Machine-learning estimates, not calculations

1. V(110) coating on NbSi2(0001): ML-r2SCAN+rVV10 (remark: this method has passed no lab check, and failed one on pairs that react) work of separation 5.23 J/m²
2. Cmcm ScGe2(010) on I4/mcm Ir3Si(101): ML-r2SCAN+rVV10 work of separation 3.77 J/m²
3. monoclinic CuAl(11-2) grown on cubic NdSe(100): ML-r2SCAN+rVV10 work of separation 1.61 J/m²
4. Cmcm ZrSi(111) on P63/mmc V2AlC(10-10): ML-r2SCAN+rVV10 work of separation 2.02 J/m²
5. hexagonal ScB2(0001) grown on NaCl-type InTe(110): ML-r2SCAN+rVV10 work of separation 2.34 J/m²
6. orthorhombic AlO2H(100) grown on cubic BaZrO3(110): ML-r2SCAN+rVV10 work of separation 1.31 J/m²
7. I4/mcm Mo5Ge3(101) on F-43m ZrCoBi(110): ML-r2SCAN+rVV10 (remark: this method failed a lab check: work of separation) work of separation 2.54 J/m²
8. P-6m2 WN(10-10) on I4/mmm NbPd3(112): ML-r2SCAN+rVV10 work of separation 2.3 J/m²